Estimates, from a fitted model

ML-estimated zero-frequency dielectric constant
Sr2ZnGe1.25Si0.75O7: 8.8
DyV2FeO8: 14.2
Mg3H14Se3N2O16: 5.8
Ba3I3P: 10.2
Cs2Cr2O7: 6.5
KCB: 11.7
Gd4Zr3O12: 26.4
BrTe: 14.8